These calculated values have been blurred a little, so none is exact

approximate hybrid DFT (HSE06) gives O on P's site next to Sn on In's site in zinc-blende InP [F-43m] an E_bind (positive means attraction) for O_P⁺¹ + Sn_In⁺¹ ⇌ (O_P–Sn_In)⁺² of -0.76 eV.
approximate hybrid DFT (HSE06) gives vanadium hopping between interstitial positions in 4H-SiC [P6_3mc] (charge state 0, unpaired electrons: 1) (remark: The lowest form's or the saddle's largest moves, in the smaller cell and then in HSE06, add up to over 0.8 Å, so HSE06's value is less sure) a 2D migration barrier in the (0 0 1) plane of 3.12 eV.
approximate hybrid DFT (HSE06) predicts that a complex of a substitutional gallium impurity at the aluminum site and a substitutional zinc impurity at the aluminum site in α-Al2O3 [R-3c] has a donor level (+1/0) above E_v of 0.04 eV.
approximate hybrid DFT (HSE06) gives a complex of a substitutional aluminum impurity at the indium site and a substitutional aluminum impurity at the indium site in bixbyite In2O3 an E_bind (positive means attraction) for E_F = E_v + E_g/2 of -0.35 eV.
approximate hybrid DFT (HSE06) predicts that a complex of a substitutional aluminum impurity at the silicon site and a substitutional germanium impurity at the silicon site in alpha-quartz SiO2 [P3_221] has an E_bind (positive means attraction) for Al_Si⁺¹ + Ge_Si⁰ ⇌ (Al_Si–Ge_Si)⁺¹ of 0.32 eV.
approximate DFT (r2SCAN) predicts that vanadium hopping between interstitial positions in ordered zinc-blende In0.5Ga0.5As [P-4m2] (charge state +2, unpaired electrons: 3) has a 2D migration barrier in the (0 0 1) plane of 1.58 eV.
approximate hybrid DFT (HSE06) predicts that Ge on La's site next to Si on La's site in hexagonal La2O3 [P-3m1] has a transition level (0/−2) above E_v of 4.66 eV.
approximate hybrid DFT (HSE06) predicts that a complex of a substitutional oxygen impurity at the arsenic site and a substitutional silicon impurity at the aluminum site in zinc-blende AlAs has an E_bind (positive means attraction) for neutral pair from neutral constituents of 2.21 eV.
approximate DFT (r2SCAN) predicts that V_Hf-mediated Nb_Hf diffusion in polar orthorhombic HfO2 [Pca2_1] (charge state -3) (remark: The r2SCAN search in the smaller supercell gave a path whose top lies 0.3 eV above this path's highest saddle in that same cell) has a migration barrier height along [0 0 1] of 3.07 eV.
approximate hybrid DFT (HSE06) gives a complex of hydrogen in an interstitial position and hydrogen in an interstitial position in zinc-blende GaP [F-43m] (remark: at or just beyond a band edge in HSE06) a transition level (+2/0) above E_v of 0.58 eV.
approximate hybrid DFT (HSE06) gives a complex of a substitutional beryllium impurity at the gallium site and a substitutional germanium impurity at the gallium site in hexagonal GaN an E_bind (positive means attraction) for n-type limit, E_F = E_c of 0.56 eV.
approximate hybrid DFT (HSE06) predicts that a complex of a substitutional silicon impurity at the gallium site and a substitutional silicon impurity at the gallium site in cubic GaAs has an E_bind (positive means attraction) for neutral pair from neutral constituents of -0.37 eV.
approximate hybrid DFT (HSE06) predicts that a complex of a substitutional sulfur impurity at the oxygen site and a gallium-site vacancy in beta-Ga2O3 (remark: S_O–v_Ga can rearrange into a lower defect; v_Ga can rearrange into a lower defect) has an E_bind (positive means attraction) for neutral pair from neutral constituents of 4.44 eV.
approximate hybrid DFT (HSE06) predicts that P on Si's site next to interstitial H in HfSiO4 [I41/amd] has a transition level (0/−2) above E_v of 6.12 eV.
approximate hybrid DFT (HSE06) predicts that F on O's site next to Sn on In's site in InGaZnO4 [P2/m] (an ordered alloy) has an E_bind (positive means attraction) for p-type limit, E_F = E_v of -0.42 eV.
approximate hybrid DFT (HSE06) gives Ge on Zr's site next to Nb on Zr's site in monoclinic ZrO2 [P21/c] an E_bind (positive means attraction) for neutral pair from neutral constituents of 0.25 eV.